{"compound": "ordered Sr0.5Ca0.5LiP", "space_group": "P-3m1, trigonal", "method": "ML-DFT (r2SCAN)", "real part of the refractive index": 2.68}
{"compound": "AgBTeS", "space_group": "Cc, monoclinic", "method": "ML-DFT (r2SCAN)", "real part of the refractive index": 2.93}
{"compound": "InFeF4", "space_group": "Cmcm, orthorhombic", "method": "ML-hybrid DFT (HSE06)", "real part of the refractive index": 1.80}
{"compound": "Cs2ZnSe2", "space_group": "Ibam, orthorhombic", "method": "ML-r2SCAN and r2SCAN+rVV10", "real part of the refractive index": 2.02}
{"compound": "Sc2BaSe4", "space_group": "Fd-3m, cubic", "method": "ML-hybrid DFT (HSE06)", "real part of the refractive index": 2.46}
{"compound": "C14H10Cl2N2O", "space_group": "P-1", "method": "ML-r2SCAN and r2SCAN+rVV10", "real part of the refractive index": 1.75}
{"compound": "Mg2GeO5", "space_group": "R-3m, rhombohedral", "method": "ML-r2SCAN+U and r2SCAN+U+rVV10", "real part of the refractive index": 1.660}
{"compound": "K5AuSe2", "space_group": "P63/mmc", "method": "ML-hybrid DFT (HSE06)", "real part of the refractive index": 1.93}
{"compound": "Sn(OH)Br", "space_group": "P2_1/c, monoclinic", "method": "ML-hybrid DFT (HSE06)", "real part of the refractive index": 2.12}
{"compound": "CuWO4", "space_group": "P2/c", "method": "ML-PBEsol+U", "real part of the refractive index": 2.59}
{"compound": "Na10Zn3H3Cl13", "space_group": "P1, triclinic", "method": "ML-DFT (r2SCAN)", "real part of the refractive index": 1.588}
{"compound": "Na3AsS4", "space_group": "I-43m, cubic", "method": "ML-hybrid DFT (HSE06)", "real part of the refractive index": 2.01}
{"compound": "KAl(CO3)(OH)2", "space_group": "Amm2, orthorhombic", "method": "ML-hybrid DFT (HSE06)", "real part of the refractive index": 1.508}
{"compound": "Cs2MgGeS4", "space_group": "I-42m", "method": "ML-hybrid DFT (HSE06)", "real part of the refractive index": 1.94}
{"compound": "TmSbO4", "space_group": "C2/c, monoclinic", "method": "ML-hybrid DFT (HSE06)", "real part of the refractive index": 1.96}
{"compound": "MgC6O2N6H8", "space_group": "C2/m", "method": "ML-hybrid DFT (HSE06)", "real part of the refractive index": 1.576}
{"compound": "Sc6Mn4SnS15", "space_group": "P-1, triclinic", "method": "ML-hybrid DFT (HSE06)", "real part of the refractive index": 2.65}
{"compound": "Cs4BaV6O18", "space_group": "R3c, rhombohedral", "method": "ML-DFT (r2SCAN)", "real part of the refractive index": 1.75}
{"compound": "Cs4Re2O9", "space_group": "P21", "method": "ML-r2SCAN and HSE06", "real part of the refractive index": 1.654}
{"compound": "AlTeI", "space_group": "P2_1/c, monoclinic", "method": "ML-r2SCAN and r2SCAN+rVV10", "real part of the refractive index": 2.23}
{"compound": "CuMg6CaO8", "space_group": "P4/mmm, tetragonal", "method": "ML-hybrid DFT (HSE06)", "real part of the refractive index": 1.85}
{"compound": "RbErZnSe3", "space_group": "I4_1/a, tetragonal", "method": "ML-hybrid DFT (HSE06)", "real part of the refractive index": 2.24}
{"compound": "KNbCu2BS5", "space_group": "Ama2, orthorhombic", "method": "ML-hybrid DFT (HSE06)", "real part of the refractive index": 2.31}
{"compound": "Mg3CdSi3As6Se", "space_group": "R3, rhombohedral", "method": "ML-r2SCANh, of the electrons alone, at long wavelengths", "real part of the refractive index": 2.83}
{"compound": "ZnNi2TeO6", "space_group": "Pnnm, orthorhombic", "method": "ML-PBEsol+U", "real part of the refractive index": 2.19}
{"compound": "Rb2SnTe3", "space_group": "C2/m, monoclinic", "method": "ML-r2SCAN and r2SCAN+rVV10", "real part of the refractive index": 2.25}
{"compound": "ordered Sr0.5Ca1.5MgO3", "space_group": "Cm, monoclinic", "method": "ML-hybrid DFT (HSE06)", "real part of the refractive index": 1.82}
{"compound": "Fe2S3", "space_group": "Cm, monoclinic", "method": "ML-hybrid DFT (HSE06)", "real part of the refractive index": 3.03}
{"compound": "Np3PaI20", "space_group": "P21/c", "method": "ML-r2SCAN and r2SCAN+rVV10", "real part of the refractive index": 2.40}
{"compound": "K3Na9Te2S10", "space_group": "P1, triclinic", "method": "ML-hybrid DFT (HSE06)", "real part of the refractive index": 1.94}
{"compound": "MgTi11O20", "space_group": "Pm, monoclinic", "method": "ML-r2SCAN+U and HSE06", "real part of the refractive index": 2.33}
{"compound": "BaIn2Se4", "space_group": "Pca2_1, orthorhombic", "method": "ML-r2SCANh, of the electrons alone, at long wavelengths", "real part of the refractive index": 2.38}